HgMgTe (Hg fraction 0.0625)/InAlSb (In fraction 0.75) heterojunction, coherently strained to (001)-oriented In0.5625Ga0.4375Sb
functional: ML-HSE06 + SOC
remark: this method failed a lab check
CBO (In0.75Al0.25Sb − Hg0.0625Mg0.9375Te): -0.81 eV

K2InGaSn4 (space group Cc), at 300 K
functional: ML-r²SCAN
κ_lat without phonon-isotope scattering: 0.98 W/(m K)

silica(001) (P41212)/tetragonal tin monoxide (001) heterointerface
functional: ML-r2SCAN+rVV10 with HSE06 band edges
VBO (SiO2 − SnO): -4.37 eV

rhombohedral Sc2S3 (space group R-3m, rhombohedral)
functional: ML-HSE06 with spin-orbit coupling where it matters, over all directions
electron effective mass: 0.79 m₀

monoclinic Bi24CrSb7Se48 (space group Cm, monoclinic)
functional: ML-HSE06
estimated E_g: 1.00 eV

tetragonal Sc7Zn5Cu2Ni2 (space group I-42m, tetragonal)
functional: ML-r²SCAN
bulk modulus K: 92 GPa

cubic ordered Mg0.25Hg0.75Se (space group P-43m, cubic), La_Hg center
functional: ML-DD-RSH-CAM
remark: further charges may be stable
(+1/0) thermodynamic transition level above the valence band edge: 1.05 eV

Na4Y3ZrS8 (space group R-3m)
functional: ML-HSE06
estimated E_g: 0.00 eV

Cs3TeSe (space group P-6), (11-20) surface
functional: ML-r2SCAN+rVV10
valence band maximum below the vacuum level: 2.42 eV

amorphous In38Se47Ga15
functional: ML-r2SCAN with HSE06's shift
remark: a learned potential made the glass; this method failed a lab check
estimated E_g (Tauc): 0.85 eV

monoclinic Co3RhTe8 (space group C2/m, monoclinic), (1 0 1) surface plane
functional: ML-RPBE
oxygen adsorption energy calculated with the RPBE functional: 1.46 eV

CdBr2 (space group P-3m1)
functional: ML-r2SCAN and r2SCAN+rVV10
static dielectric constant: 7.3